# Machine-learning estimates for real and hypothetical materials (not first-principles results)

Compound & Space group & System & Functional & Remark & Result \\
\hline
La3CoIn & #1 & - & ML-r2SCAN & - & bulk modulus 39.2 GPa \\
Ca2Ta2O7 & C2/m & Cl on O's site & ML-r2SCAN with HSE06 band edges & further charges may be stable & acceptor level (0/1−) above Ev 5.33 eV \\
AgIn2GaS3Se2 & #1 & neutral Ag vacancy, Ag-rich & ML-r2SCAN+rVV10 & - & energy of formation 1.21 eV \\
Ti4Nb3 & #166 & - & ML-r2SCAN+D4 & - & predicted band-gap energy 0.00 eV \\
Cs12Cd15Cu4As2S24 & #2 & - & ML-r2SCAN & - & bulk modulus 22.5 GPa \\
Cd14Si3Sn7GeSb14Te11 & #25 & - & ML-r2SCAN+rVV10 & - & modulus of elasticity in shear 17.2 GPa \\
HfO2 & #60 & (110) surface plane, from the bulk band edges & ML-r2SCAN & - & ionisation energy 6.75 eV \\
ReAsS & Pmn21 & neutral As vacancy, As-rich & ML-r2SCAN+rVV10 & - & energy of formation 3.28 eV \\